{"compound": "Na0.43Si0.33Zr0.24O1.355 glass", "method": "ML-r²SCAN+rVV10", "remark": "a learned potential made the glass", "mass per unit volume [g cm⁻³]": 3.19}
{"compound": "amorphous Bi49Ni29Ga15Al7 oxide", "method": "ML-r²SCAN+rVV10", "remark": "a learned potential made the glass", "mass per unit volume [g cm⁻³]": 7.40}